The (0001) surface plane of MgHfTi2 intermetallic (space group P-3m1) was studied in ML-RPBE, where its adsorption energy of OH by RPBE equals -1.49 eV.

Within ML-r2SCAN, the (111) surface plane of LiPd2Al intermetallic (space group P4/mmm) is found to have an adsorption energy of CO by r2SCAN of -1.07 eV.

Within ML-r2SCAN, the (001) surface of K2SiO3 (space group Cmc21) is found to have an adsorption energy of H2O by r2SCAN of -0.85 eV.

Within ML-BEEF-vdW, on RPBE's structures, the (411) surface plane of Mg3Ir2Si (magnesium iridium silicide) (space group I-43m) is found to have an adsorption energy of CO by BEEF-vdW of -1.79 eV.

The (100) surface of PtCu (space group P213) was studied in an ML model of the study of adsorption in HSE06 (starting from r2SCAN's structures), where its adsorption energy of F by HSE06 equals 0.33 eV.

Within ML-RPBE, the (11-1) surface plane of CuTiMg2 intermetallic (space group P1) is found to have an adsorption energy of H by RPBE of -0.65 eV.

Within ML-RPBE, the (114) surface of Fe3Ni4Al (space group I4/mmm) is found to have an adsorption energy of Cl by RPBE of -1.20 eV.

Within ML-RPBE, the (131) surface plane of LiNi4CrO6 (lithium nickel chromium oxide) (space group C2/m) is found to have an adsorption energy of H by RPBE of 0.32 eV.

Within an ML model of the study of adsorption in HSE06 (starting from r2SCAN's structures), the (11-20) surface plane of Pt4ZnGaSn4 intermetallic (space group R3m) is found to have an adsorption energy of OH by HSE06 of -0.05 eV.

the full-Heusler SnMnCo2 (211) surface was studied in ML-RPBE, where its adsorption energy of O by RPBE equals -0.54 eV.

Within an ML model of the study of adsorption in HSE06+D4 (starting from r2SCAN's structures), the (013) surface of NiCuZn2 (space group Pmmn) is found to have an adsorption energy of H by HSE06+D4 of -0.54 eV.

Within ML-RPBE, the (011) surface plane of Ce3Ag4Pb4 intermetallic (space group Immm) is found to have an adsorption energy of N by RPBE of -0.81 eV.

the WRe2Th2Sm6N9 (010) surface (space group Amm2) was studied in an ML model of the study of adsorption in HSE06 (starting from r2SCAN's structures), where its adsorption energy of H by HSE06 equals -1.03 eV.

The (10-14) surface plane of Zr5Pt3N2 (zirconium platinum nitride) (space group R32) was studied in ML-RPBE, where its adsorption energy of O by RPBE equals -2.24 eV.

Within ML-r2SCAN, the (112) surface plane of Rh2HfIn intermetallic (space group I4/mmm) is found to have an adsorption energy of O by r2SCAN of -0.96 eV.

Within ML-RPBE, the (101) surface plane of Zr4MnCu intermetallic (space group P4/mcc) is found to have an adsorption energy of N by RPBE of -2.63 eV.

The (114) surface of HfPd4Cu (space group I4/mmm) was studied in ML-RPBE, where its adsorption energy of N by RPBE equals 0.52 eV.

Within ML-RPBE, the (131) surface plane of LaCrGe2 (lanthanum chromium germanide) (space group Cmcm) is found to have an adsorption energy of H by RPBE of -0.03 eV.

Within ML-r2SCAN, the (11-22) surface plane of Y2InC (yttrium indium carbide) (space group P63/mmc) is found to have an adsorption energy of OOH by r2SCAN of 1.24 eV.

Within ML-RPBE, the (10-11) surface of AgFeO2 (space group R-3m) is found to have an adsorption energy of Cl by RPBE of -0.23 eV.

The (010) surface plane of Zr2PtAs (zirconium platinum arsenide) (space group P21/m) was studied in ML-RPBE, where its adsorption energy of H by RPBE equals -0.59 eV.

the Zr2ClPt3 (01-12) surface (space group P-3m1) was studied in an ML model of the study of adsorption in HSE06 (starting from r2SCAN+rVV10's structures), where its adsorption energy of CO by HSE06 equals -1.41 eV.

The (0001) surface plane of ZrTiSi (zirconium titanium silicide) (space group P-62m) was studied in ML-RPBE, where its adsorption energy of H by RPBE equals -1.28 eV.

Within ML-RPBE, the (130) surface plane of ZrSc2Zn2Ni intermetallic (space group Cmcm) is found to have an adsorption energy of OH by RPBE of -2.08 eV.